Approximate values from a learned model.

We ran ML-r²SCAN on As2ScPuO6 (R-3) and found that its effective mass of electrons is 12.8 m_0.
When Cs5Mo4AsO16 (P-1) is calculated with ML-r²SCAN, the effective mass of electrons is 16.4 m_0.